Learned estimates of DFT results for known or invented materials.

compound & space group & system & method & result \\
\hline
(100) BeZr$_6$N$_8$ surface & Fm$\bar{3}$m & - & ML-RPBE & adsorption energy of atomic hydrogen at the GGA-RPBE level -0.7 eV \\
(001) IrZnSn$_4$ surface & C2/m & - & an ML model of the study of adsorption in HSE06+D4 (starting from r2SCAN+rVV10's structures) & adsorption energy of sulfur from HSE06 with the D4 dispersion correction -0.4 eV \\
(001) LaGaMoO$_6$ surface & P2$_1$/m & - & ML-RPBE & adsorption energy of atomic oxygen at the GGA-RPBE level 3.3 eV \\
KSc(CO3)2 & I-42d & (102) surface & an ML model of the study of adsorption in HSE06 (starting from r2SCAN's structures) & adsorption energy E$_{ads}$ of F at the HSE06 level 1.3 eV \\
(001) TaNb$_2$Bi surface & P4/nmm & - & an ML model of the study of adsorption in HSE06+D4 (starting from r2SCAN's structures) & adsorption energy E$_{ads}$ of OH calculated using HSE06 with the D4 dispersion correction 1.2 eV \\
Al$_{2}$Mg$_{2}$Sm & I4/mmm, No. 139 & (102)-oriented surface & ML-RPBE & adsorption energy of atomic nitrogen at the GGA-RPBE level -1.1 eV \\
(101) FeCo$_3$ surface & I4/mmm & - & ML-r²SCAN & adsorption energy E$_{ads}$ of H at the r2SCAN level -0.6 eV \\
(010) diindium triselenide surface & Cmc2$_1$ & - & an ML model of the study of adsorption in HSE06 (starting from r2SCAN+rVV10's structures) & energy of adsorption of CO from the Heyd–Scuseria–Ernzerhof (HSE06) functional -0.1 eV \\
(100) PrNi$_5$Pd$_2$ surface & P4/mmm & - & ML-RPBE & adsorption energy of atomic carbon at the GGA-RPBE level 1.7 eV \\
(111) CrZn$_3$ surface & Pm$\bar{3}$m & - & ML-r²SCAN & adsorption energy E$_{ads}$ of F at the r2SCAN level -1.1 eV \\
(001) W$_3$TcSb$_8$ surface & C2/m & - & ML-RPBE & OH adsorption energy (RPBE) 0.3 eV \\
(10$\bar{1}$4) Ni$_3$Pd$_3$Pt surface & R$\bar{3}$ & - & ML-RPBE & adsorption energy of atomic oxygen at the GGA-RPBE level 0.6 eV \\
(100) CaYIr surface & F$\bar{4}$3m & - & ML-RPBE & adsorption energy of atomic oxygen at the GGA-RPBE level -1.9 eV \\
(0001) Rh$_3$Pt surface & P6$_3$/mmc & - & ML-BEEF-vdW, on RPBE's structures & BEEF-vdW-computed energy of adsorption for OOH 3.5 eV \\
(11$\bar{1}$) MnMoBe$_4$ surface & C2/c & - & an ML model of the study of adsorption in HSE06+D4 (starting from r2SCAN+rVV10's structures) & adsorption energy of sulfur from HSE06 with the D4 dispersion correction -2.9 eV \\
Fe5Te4 & I4/m & (100) surface & ML-r²SCAN & adsorption energy E$_{ads}$ of S at the r2SCAN level -0.2 eV \\
(10$\bar{1}$) Li$_3$MgHf surface & P2$_1$/m & - & ML-RPBE & adsorption energy of atomic nitrogen at the GGA-RPBE level -1.7 eV \\
(110) AlTl$_2$ surface & I4/mcm & - & ML-RPBE & adsorption energy of atomic carbon at the GGA-RPBE level 3.6 eV \\
(001) GaSn$_4$ surface & I4/mmm & - & ML-RPBE & OH adsorption energy (RPBE) 0.4 eV \\
Ga3AlO6 & P21/m & (101) surface & ML-RPBE & adsorption energy of atomic oxygen at the GGA-RPBE level 3.2 eV \\
(110) RbInO$_2$ surface & Pna2$_1$ & - & an ML model of the study of adsorption in HSE06+D4 (starting from r2SCAN's structures) & adsorption energy of hydrogen from HSE06 with the D4 dispersion correction -0.9 eV \\
(121) InAlO$_3$ surface & Pnma & - & ML-RPBE & OH adsorption energy (RPBE) 0.8 eV \\
(310) CaAl$_{13}$CrCu$_2$ surface & C2 & - & an ML model of the study of adsorption in HSE06 (starting from r2SCAN's structures) & adsorption energy E$_{ads}$ of S at the HSE06 level -2.0 eV \\
(010) Sr$_6$PtN surface & C2/m & - & an ML model of the study of adsorption in HSE06+D4 (starting from r2SCAN's structures) & adsorption energy of hydrogen from HSE06 with the D4 dispersion correction -0.9 eV \\
Ni2InSb & P-6m2 & (0001) surface & an ML model of the study of adsorption in HSE06 (starting from r2SCAN's structures) & adsorption energy E$_{ads}$ of N at the HSE06 level 0.6 eV \\
(111) Mg$_3$Ge$_5$ surface & Cmcm & - & ML-RPBE & CO adsorption energy (RPBE) -0.3 eV \\
(061) Ni$_3$SnSe$_4$ surface & C2 & - & ML-RPBE & adsorption energy of atomic hydrogen at the GGA-RPBE level 0.0 eV \\
CuZn$_{2}$B & P6$_{3}$/mcm, No. 193 & (10$\bar{1}$0)-oriented surface & ML-RPBE & adsorption energy of atomic carbon at the GGA-RPBE level 3.4 eV \\
(20$\bar{1}$) Co$_2$Cu surface & C2/m & - & ML-r²SCAN & ΔE$_{ads}$(CO) at the r²SCAN level -1.5 eV \\
(111) CuIr$_3$ surface & Pm$\bar{3}$m & - & ML-BEEF-vdW, on RPBE's structures & H adsorption energy (BEEF-vdW) -0.4 eV \\
(0001) magnesium telluride surface & R$\bar{3}$m & - & an ML model of the study of adsorption in HSE06+D4 (starting from r2SCAN's structures) & adsorption energy E$_{ads}$ of CO calculated using HSE06 with the D4 dispersion correction -0.2 eV \\
(110) Y$_4$HfPd$_{15}$ surface & P4/mmm & - & ML-RPBE & adsorption energy of atomic hydrogen at the GGA-RPBE level -0.6 eV \\